Machine-learning estimates for known or invented materials (not calculations).

- Co3Si8 (Pm-3m): ML-r²SCAN formation enthalpy -0.3 eV/atom